Estimates for ideal, clean interfaces

Ti₂C (100) with a ScPd₃ (100) overlayer by ML-predicted r²SCAN+rVV10 → work of separation per unit area 3.33 J m-2